Q: What does ML-r2SCAN+rVV10 with HSE06 band edges give for ScSe(100)/HfSiTe4(010) [Cmc2_1] (remark: this method failed a lab check)?
A: The E_c − E_F at the interface is 0.27 eV.

Q: What does ML-r2SCAN+rVV10 with HSE06 band edges give for Pm-3n V3Ge(100) on P-3m1 La2O3(0001) (remark: this method failed a lab check)?
A: The E_c − E_F at the interface is 1.35 eV.

Task: estimate the ML-r2SCAN+rVV10 with HSE06 band edges result for Y3Ge5(011)/Ga7Te10(01-12) (remark: this method failed a lab check).
Answer: E_c − E_F at the interface 0.83 eV

Q: What does ML-r2SCAN+rVV10 with HSE06 band edges give for Ag(110)/RbNdSe2(10-14) (remark: this method failed a lab check; 4f levels left out)?
A: The E_c − E_F at the interface is 0.61 eV.

Task: estimate the ML-r2SCAN+rVV10 with HSE06 band edges result for Ti3Al(0001)/K3Sb(0001) (remark: this method failed a lab check).
Answer: E_c − E_F at the interface -0.19 eV

Task: estimate the ML-r2SCAN+rVV10 with HSE06 band edges result for Ti(10-10)/RuSi(110) (remark: this method failed a lab check).
Answer: E_c − E_F at the interface 0.42 eV

Task: estimate the ML-r2SCAN+rVV10 with HSE06 band edges result for AuZn(110)/MoO3(100) (remark: this method failed a lab check).
Answer: E_c − E_F at the interface 0.25 eV

Q: What does ML-r2SCAN+rVV10 with HSE06 band edges give for ThSe(100)/KH(100) (remark: this method failed a lab check)?
A: The E_c − E_F at the interface is 0.50 eV.

Task: estimate the ML-r2SCAN+rVV10 with HSE06 band edges result for Pt(110)/SiO2(101) [I-42d] (remark: this method failed a lab check).
Answer: E_c − E_F at the interface 4.15 eV

Task: estimate the ML-r2SCAN+rVV10 with HSE06 band edges result for Ni3S2(10-11)/Si3Ge(210) [diamond structure (310)] (remark: this method failed a lab check).
Answer: E_c − E_F at the interface 0.49 eV

Task: estimate the ML-r2SCAN+rVV10 with HSE06 band edges result for CoGe(100)/AlInN2(010) [wurtzite (10-10)], fit 2 (remark: this method failed a lab check).
Answer: E_c − E_F at the interface 0.70 eV

Q: What does ML-r2SCAN+rVV10 with HSE06 band edges give for Al(111)/tetragonal PbTiO3(100) (remark: this method failed a lab check)?
A: The E_c − E_F at the interface is 0.31 eV.

Q: What does ML-r2SCAN+rVV10 with HSE06 band edges give for V6Si5(110)/HfGeO4(103) (remark: this method failed a lab check)?
A: The E_c − E_F at the interface is 2.36 eV.

Task: estimate the ML-r2SCAN+rVV10 with HSE06 band edges result for YH2(111)/In4Sn3O12(001) (remark: this method failed a lab check).
Answer: E_c − E_F at the interface -0.70 eV

Q: What does ML-r2SCAN+rVV10 with HSE06 band edges give for HfSiS(001)/Tl2O(0001) (remark: this method failed a lab check)?
A: The E_c − E_F at the interface is 0.28 eV.

Task: estimate the ML-r2SCAN+rVV10 with HSE06 band edges result for ScPt3(100)/BiOCl(001) (remark: this method failed a lab check).
Answer: E_c − E_F at the interface -0.26 eV

Task: estimate the ML-r2SCAN+rVV10 with HSE06 band edges result for Cmcm YGe3(010) on F-43m CdS(110) (remark: this method failed a lab check).
Answer: E_c − E_F at the interface 0.04 eV

Task: estimate the ML-r2SCAN+rVV10 with HSE06 band edges result for P4/mmm TiAlN2(001) [rock salt (100)] on Fm-3m CaF2(111) (remark: this method failed a lab check).
Answer: E_c − E_F at the interface 1.30 eV

Task: estimate the ML-r2SCAN+rVV10 with HSE06 band edges result for ScSb(100)/ZnWO4(110) (remark: this method failed a lab check).
Answer: E_c − E_F at the interface 0.28 eV

Task: estimate the ML-r2SCAN+rVV10 with HSE06 band edges result for P63/mmc AlTi4N3(0001) on Fm-3m LaN(100) (remark: this method failed a lab check).
Answer: E_c − E_F at the interface -0.48 eV

Q: What does ML-r2SCAN+rVV10 with HSE06 band edges give for FeCo(110)/ZnP2(001) (remark: this method failed a lab check)?
A: The E_c − E_F at the interface is 0.90 eV.

Task: estimate the ML-r2SCAN+rVV10 with HSE06 band edges result for LiGa(110)/BeO(10-10) (remark: this method failed a lab check).
Answer: E_c − E_F at the interface 4.71 eV

Q: What does ML-r2SCAN+rVV10 with HSE06 band edges give for Pt2Si3(0001)/LaLuO3(100) (remark: this method failed a lab check)?
A: The E_c − E_F at the interface is 2.68 eV.

Q: What does ML-r2SCAN+rVV10 with HSE06 band edges give for Fm-3m VN(100) on P-1 HfZrO4(101) [baddeleyite (-101)] (remark: this method failed a lab check)?
A: The E_c − E_F at the interface is 1.55 eV.